In place of calculations or measurements, all entries below give a machine-learned model's estimate of what the named method would yield. Some random noise has been added.

The ML-estimated r2SCAN meta-GGA value of the interface segregation energy (referenced to the dopant inside the semiconductor, negative if the best interface site attracts it) for an extra carbon atom between lattice sites at the interface that SiGe(001) forms with Ti (remark: an idealized interface) is -2.8 eV.
The ML-estimated r2SCAN meta-GGA functional places the segregation energy (final minus initial energy as the dopant leaves the semiconductor interior for the best interface site) for the Ga/Si(111) interface with boron at a site normally held by Si (remark: an idealized interface) at -0.2 eV.
When an interstitial fluorine atom at the boundary between Si(110) and a film of Al (fcc) (remark: an idealized interface) is treated with ML-estimated r2SCAN meta-GGA, the interfacial segregation energy (energy at the preferred interface site, taking the semiconductor interior as zero) is -1.94 eV.
Within the ML-estimated r2SCAN meta-GGA approximation, the dopant segregation energy (positive if the dopant prefers the semiconductor interior to every interface site) for a single nitrogen interstitial in the interfacial region of ScZn12/Si(111) (remark: an idealized interface) takes the value -1.6 eV.
The ML-estimated r2SCAN meta-GGA result for the segregation energy (negative when the best interface site is more stable than a site inside the semiconductor) of interstitial platinum placed at the SiO2-on-SiGe3(001) interface (remark: an idealized interface; a learned potential made the glass) is -0.8 eV.
According to ML-estimated r2SCAN meta-GGA, the best-site segregation energy (interface minus semiconductor interior) for a substitutional beryllium atom in the interfacial region of NiP3 (relaxed from COD 1526484)/Si(110) (remark: an idealized interface) equals about -1.8 eV.
Using ML-estimated r2SCAN meta-GGA, we find that the best-site segregation energy for an interstitial nitrogen atom where Ca5Ge3 meets Ge(001) (remark: an idealized interface) is -3.60 eV.
If you need the interfacial segregation energy for a single bismuth atom replacing Si sitting between the LaGe (relaxed from COD 7222537) film and the Si(110) surface (remark: an idealized interface), ML-estimated r2SCAN meta-GGA gives -1.8 eV.
